According to ML-DD-RSH-CAM, the Cu interstitial in Lu2Ti4O11 (C2/c, no. 15) (remark: further charges may be stable) has an E(1+/0) - E_VBM of 4.96 eV.

According to ML-DFT-HSE06, tungsten trioxide (001) (P-421m, no. 113) (from the bulk band edges) has an ionization energy of 8.52 eV.